Estimates for ideal, clean interfaces

With ML-predicted r²SCAN+rVV10, we obtain for Ni3P(101) with a TiSi2(010) (Fddd) overlayer a work of separation W_sep of 3.56 J/m².
Calculations on Ca3WO6(010) with a tetragonal BaTiO3(110) overlayer with ML-predicted r²SCAN+rVV10 yield a work of separation W_sep of 2.51 J/m².
With ML-predicted r²SCAN+rVV10, we obtain for Nb(110) in contact with corundum-type Ga2O3(11−20) (remark: this method failed a lab check: a work of adhesion's change between two substrates) a work of separation W_sep of 3.35 J/m².
Calculations on Pm-3m NdZn(111) on P63/mmc Pt2Si3(0001) with ML-predicted r²SCAN+rVV10 yield a work of separation W_sep of 2.93 J/m².
With ML-predicted r²SCAN+rVV10, we obtain for V3Si(100) with a SrRuO3(100) overlayer a work of separation W_sep of 3.56 J/m².
Calculations on TlCl(100) with a TiC(100) overlayer with ML-predicted r²SCAN+rVV10 (remark: this method failed a lab check: work of separation) yield a work of separation W_sep of 0.28 J/m².
Calculations on Mo3Ge(100) with a BaPd(010) overlayer with ML-predicted r²SCAN+rVV10 yield a work of separation W_sep of 1.74 J/m².
Calculations on LaPd3(100) with a NiB(111) overlayer with ML-predicted r²SCAN+rVV10 yield a work of separation W_sep of 3.21 J/m².